Calculated results with some random noise added

InGaZnO4 (P2/m), N–Ga complex (N_O–Ga_Zn), ordered mixed crystal / approximate DFT-HSE06 (remark: Ga_Zn–N_O(+4) may not be converged) / transition level above valence band (+4/+1): -0.29 eV
bixbyite In2O3, H–N complex (H_i–N_O) / approximate DFT-HSE06 (remark: N_O–H_i(+4) may not be converged) / transition level above valence band (+4/+3): 1.1 eV
monoclinic HfO2, N–F complex (N_i–F_O) / approximate DFT-HSE06 (remark: F_O–N_i can rearrange into a lower defect; N_i can rearrange into a lower defect) / binding energy (positive if they attract) (between neutral defects): 3.34 eV
β-Ga2O3, O–H complex (O_i–H_i) / approximate DFT-HSE06 / transition level below conduction band (+1/-1): 1.72 eV